None of the values below was calculated or measured; each is a machine-learned estimate of what the named method would yield. Some random noise has been added.

For a system consisting of a complex of a vacancy on the Ga sublattice and substitutional Nb on the Zn site at nearest-neighbour separation in InGaZnO4, the ML-estimated HSE06 neutral-pair binding energy is about 5.9 eV.
Within the ML-estimated r2SCAN approximation, the interface segregation energy for an interstitial vanadium atom where Al meets SiGe(110) (remark: an idealized interface) takes the value -3.0 eV.
Turning to Al3Sc(111)/delafossite-type PtCoO2(01-12) with 1/3 ML of B between film and substrate (remark: this method has passed no lab check, and failed one on pairs that react), the ML-estimated r2SCAN+rVV10 relaxed work of adhesion amounts to about 2.7 J/m².
Question: For Sn(100) on Mo5Si3(101) (W5Si3 structure) with 6.7 atoms of H per square nanometre trapped beneath the film (remark: this method has passed no lab check, and failed one on pairs that react), what is the impurity-modified work of separation in ML-estimated r2SCAN+rVV10? Answer: 1.5 J/m².
The ML-estimated HSE06 functional places the binding energy (energy released when two neutral defects form a neutral pair) for hexagonal La2O3 containing a single Mo interstitial and one vanadium atom in place of a host La atom as nearest neighbours at about 3.03 eV.
Going by ML-estimated HSE06, the trapping energy (energy released when the neutral cluster binds one more neutral interstitial) for a monovacancy with three Zn substituted in its first shell in germanium after capturing interstitial Na should be 2.2 eV.
System: an interface holding an amount of S equivalent to 1.67 ML between K(110) and MoC(10-11) (tungsten carbide structure) (remark: this method has passed no lab check, and failed one on pairs that react); functional: ML-estimated r2SCAN+rVV10; work of adhesion (energy per area to part the interface into relaxed surfaces, leaving the impurity where the energy is lower): about 1.93 J/m².
For the defect-pair binding energy of the first-neighbour pair formed by Si occupying one O site and a single Cl interstitial in bixbyite In2O3 (remark: all defects neutral), ML-estimated HSE06 yields 3.56 eV.
Using ML-estimated HSE06, we find that the pair stabilization energy (energy saved by combining two neutral defects into a neutral complex) for substitutional Ti adjacent to Co at an interstitial site in Si is 0.84 eV.
